PbThO3 (R-3c) by ML-DFT (r2SCAN) → estimated minimum direct band gap with spin-orbit coupling 2.8 eV
Au<sub>3</sub>Pd<sub>8</sub> (C2/m) by ML-DFT (r2SCAN) → largest principal value of ω<sub>p</sub> 5.0 eV